Rough figures, taken from calculations and perturbed at random

We ran approximate hybrid DFT (HSE06) on an aluminum–yttrium defect pair (Al_Hf–Y_Hf) in hafnium oxide (HfO2) [Pca21] and found that its transition level above valence band (0/-2) is 1.29 eV.

We ran approximate hybrid DFT (HSE06) on a boron–selenium defect pair (B_Si–Se_Si) in silicon (Si) and found that its transition level above valence band (+1/0) is 0.84 eV.

We ran approximate hybrid DFT (HSE06) on a beryllium–oxygen defect pair (Be_Si–O_i) in 4H-silicon carbide (remark: Be_Si–O_i can rearrange into a lower defect; at or just beyond a band edge in HSE06) and found that its transition level above valence band (+1/0) is 0.28 eV.

We ran approximate hybrid DFT (HSE06) on an iron–lithium defect pair (Fe_Ga–Li_Ga) in gallium nitride (GaN) and found that its transition level above valence band (+1/0) is -0.02 eV.